Neural-network predictions for materials that may not exist (not simulated directly)

## Zr4Ti2GaGeIr8 (space group P-6m2)
ML-DFT (r2SCAN) results
incompressibility: 229 GPa

## RuHf2Si6 (space group C222)
ML-DFT (r2SCAN) results
incompressibility: 160 GPa

## TaHf2Se6 (space group P-31m)
ML-DFT (r2SCAN) results
incompressibility: 27.9 GPa

## In10Sr2Ba3Ge10 (space group P63/mmc)
ML-DFT (r2SCAN) results
incompressibility: 46.3 GPa

## Au2Ca4N (space group I4/mmm)
ML-DFT (r2SCAN) results
incompressibility: 54 GPa

## Sn2O (space group C2/m)
ML-r2SCAN+rVV10 results
incompressibility: 35.0 GPa

## CsY18Au38 (space group Fmm2)
ML-DFT (r2SCAN) results
incompressibility: 86 GPa

## Bi2Ag2Ca (space group Cm)
ML-DFT (r2SCAN) results
incompressibility: 48.9 GPa